Learned estimates of DFT results for real and hypothetical materials

Compound  Symmetry  Method  Remark  Maximum zone-center phonon frequency (no LO-TO splitting) [cm⁻¹]
SbPO$_{5}$  #19  ML-r²SCAN+rVV10  without LO-TO splitting  1155
KBaTiNbO$_{6}$  #160  ML-r2SCAN meta-GGA  without LO-TO splitting  823